- RaBiO(LaO3) [Pnma], Ra migration by the interstitial mechanism, charge: 2, path: the easiest: ML-HSE06 on a learned potential's paths migration energy ΔE_m 0.32 eV
- ScTiNbB₆ [R3m], Sc vacancy hopping, path: the easiest: ML-r2SCAN on a learned potential's paths migration energy ΔE_m 4.19 eV
- Ra(BF₄)₂ [C2/m], F vacancy hopping, ion charge: -1, path: the easiest: ML-r2SCAN on a learned potential's paths migration energy ΔE_m 0.14 eV
- ScSb₇O₁₂ [Amm2], O interstitial migration, path: the easiest: ML-HSE06 on a learned potential's paths migration energy ΔE_m 0.87 eV
- Ti₃Zn₄GeO₁₂ [P3̄1m], Zn vacancy hopping, ion charge: 2, path: the easiest: ML-r2SCAN on a learned potential's paths migration energy ΔE_m 0.80 eV
- CaSbO₂At [Cmcm], Ca vacancy hopping, ion charge: 2, path: the easiest: ML-r2SCAN on a learned potential's paths migration energy ΔE_m 1.68 eV
- EuNb₂P₂ [P6₃/mmc], Eu vacancy hopping, path: the easiest: ML-r2SCAN+rVV10 on a learned potential's paths migration energy ΔE_m 1.91 eV
- Y₁₂Bi₃AsO₂₈ [C2/m], O vacancy hopping, ion charge: -2, path: the easiest: ML-r2SCAN on a learned potential's paths migration energy ΔE_m 1.01 eV
- Cr8In7C4 [Cmmm], C migration by the vacancy mechanism, path: the easiest: ML-r2SCAN on a learned potential's paths migration energy ΔE_m 2.26 eV
- CuMn3O7 [P-1], Mn migration by the vacancy mechanism, charge: 3, path: the easiest: ML-r2SCAN+U on a learned potential's paths migration energy ΔE_m 1.96 eV
- BaNiPuS₃ [Cmcm], Ba vacancy hopping, path: the easiest: ML-r2SCAN on a learned potential's paths migration energy ΔE_m 1.56 eV
- AgCrZrS₄ [P2], Zr interstitial migration, ion charge: 1, path: the easiest: ML-HSE06 on a learned potential's paths migration energy ΔE_m 1.39 eV
- CoAlSi [Pnma], Si interstitial migration, path: the easiest: ML-r2SCAN on a learned potential's paths migration energy ΔE_m 0.97 eV
- Mn2Ag2PbF8 [P21/c], F migration by the interstitial mechanism, charge: -1, path: the easiest: ML-HSE06 on a learned potential's paths migration energy ΔE_m 0.30 eV
- LaYO₃ [R3̄c], O vacancy hopping, ion charge: -2, path: the easiest: ML-r2SCAN on a learned potential's paths migration energy ΔE_m 0.48 eV
- BiScS₃ [R3c], S vacancy hopping, ion charge: -2, path: the easiest: ML-HSE06 on a learned potential's paths migration energy ΔE_m 0.57 eV